Read every value below as a machine-learned estimate of what the stated method would give, not as a calculation or measurement. Some random noise has been added.

Estimated HSE06 puts the binding energy (positive if they attract) (between neutral defects) for a pair made of a substitutional carbon impurity at the oxygen site and an interstitial zirconium atom in bixbyite In2O3 (Ia-3, #206) at about 3.4 eV.
Turning to La on Ga's site next to interstitial Ta in zinc-blende GaAs (F-43m), the estimated HSE06 pair binding energy for neutral defects (positive if bound) amounts to about 1.3 eV.
In the case of the copper–palladium complex (Cu$_\text{Zr}$–Pd$_\text{Zr}$) in zircon (ZrSiO$_4$), the binding energy E$_b$ for neutral defects (energy cost of separating the pair) from estimated HSE06 is about 1.11 eV.
Evaluating the association energy (> 0 is attractive) for neutral pair from neutral constituents for aluminum at an interstitial site paired with gold incorporated on the silicon sublattice in β-Si3N4 (P63/m, hexagonal) with estimated HSE06 gives 9.3 eV.
At the estimated HSE06 level, the binding energy (energy released on pairing) for neutral defects for a Bi–vacancy defect pair (Bi_N–v_Ga) in alpha-GaN is 6.6 eV.
For Ru_i–Te_O in monoclinic HfO2, the pair binding energy for neutral defects (energy released on pairing) at the estimated HSE06 level of theory is about 0.5 eV.
For the binding energy E_b (positive means attraction) for neutral defects of a Sb dopant on a Zn site neighboring a Be dopant on a Zn site in ZnTe, estimated HSE06 yields about 0.8 eV.
Checked the estimated HSE06 binding energy (positive if they attract) (between neutral defects) for a copper–chlorine defect pair (Cu_{Ga}–Cl_{Sb}) in zinc-blende GaSb (No. 216) and got about 1.7 eV.
Entry for indium-site germanium paired with indium-site titanium in CuAu-type InGaAs2 (an ordered alloy): estimated HSE06 binding energy (positive = bound) for neutral pair from neutral constituents = 0.46 eV.
Based on estimated HSE06, the binding energy Eb for neutral defects (positive means attraction) for Sn on Ga's site next to interstitial Fe in zinc-blende GaAs (F-43m) is estimated at 0.06 eV.
The binding energy (positive if they attract) (between neutral defects) obtained with estimated HSE06 for the silver interstitial neighboring the oxygen vacancy in o-HfO₂ (Pca2₁, No. 29) is about 2.7 eV.
